Crystal & Symmetry & Functional & Shear modulus of elasticity [GPa] \\
\hline
CaYMg₂Sn₂Bi₂ & P4mm & ML-r²SCAN & 24 \\
Ir₂As₇Se₁₂ & Cm & ML-r²SCAN & 15 \\
Sr₅(AlO₃)₃F & Pnma & ML-r²SCAN & 54 \\
TiW2C3 & C2/m & ML-r²SCAN & 233 \\